formula & theory & remark & work of separation [J/m²] \\
\hline
NdS (100)/SrBi$_{2}$Ta$_{2}$O$_{9}$ (100) interface & ML-r2SCAN+rVV10 & this method failed a lab check & 2.24 \\
TiO$_{2}$ (112) [I4$_{1}$/amd]/Ba$_{2}$HfS$_{4}$ (001) interface & ML-r2SCAN+rVV10 & this method failed a lab check & 0.69 \\
P63/mmc Ti3SiC2(0001) on P-4m2 AlInP2(100) [zincblende (110)] & ML-r2SCAN+rVV10 & this method failed a lab check & 3.20 \\
Ca$_{2}$Si (001)/TiO (20-1) interface & ML-r2SCAN+rVV10 & this method failed a lab check & 1.48 \\
Hf$_{3}$Te$_{2}$ (001)/TiP$_{2}$S$_{6}$ (100) interface & ML-r2SCAN+rVV10 & this method failed a lab check & 0.22 \\
Ni$_{3}$Sn$_{4}$ (001)/In$_{4}$Sn$_{3}$O$_{12}$ (01-1) interface & ML-r2SCAN+rVV10 & this method failed a lab check & 1.47 \\
I-42d CuInTe2(001) on P21/m ZrS3(001) & ML-r2SCAN+rVV10 & this method failed a lab check & 0.16 \\
LaSeF (0001)/CsCl (110) interface & ML-r2SCAN+rVV10 & this method failed a lab check & 0.58 \\
I41md NbP(001) on Pm-3m NbRh3(100) & ML-r2SCAN+rVV10 & this method failed a lab check & 5.26 \\
Pnma Cd2GeAs4(100) on P63mc InN(10-10) & ML-r2SCAN+rVV10 & this method failed a lab check & 1.37 \\
Pa-3 CuS2(100) on P-4m2 InGaSb2(001) [zincblende (100)] & ML-r2SCAN+rVV10 & this method failed a lab check & 0.64 \\
Mo (111)/Mo (110) interface & ML-r2SCAN+rVV10 & this method failed a lab check & 4.95 \\
P63mc InN(0001)A on Pmc21 ScAlN2(110) [wurtzite (10-10)] & ML-r2SCAN+rVV10 & this method failed a lab check & 2.34 \\
Na (100)/TiO$_{2}$ (110) [P4$_{2}$/mnm] interface, fit 3 & ML-r2SCAN+rVV10 & this method failed a lab check & 1.44 \\
Pnma YScO3(100) on Fm-3m ThO2(111) & ML-r2SCAN+rVV10 & this method failed a lab check & 1.81 \\
hexagonal CdSe (0001)A/SnO$_{2}$ (100) interface, fit 3 & ML-r2SCAN+rVV10 & this method failed a lab check & 0.69 \\